Estimates, from a fitted model

# ML-estimated band gap [eV]
Na0.03Ti0.97O2: 3.25
InTeAlS2: 2.49
YGaSeO2: 2.63
Ti0.99V0.01O2: 3.18
H2Mn0.1Cu0.9: 2.63
Cs0.9K0.1YTe3O8: 3.47
NaSi3P3: 2.22
SrLi2GeSe4 [#121]: 2.55
BiCu1.2Mn5.8O12: 1.18
BaLi2O8W2: 4.33
LiScCdO3: 4.43
TiK2Tl2S4: 2.20
Cs4CuSn4Br10Cl4: 1.91
Cs2In2Se5: 2.19
Na2ZrF2(SeO3)2: 4.73
Lu4Ti3O12: 3.68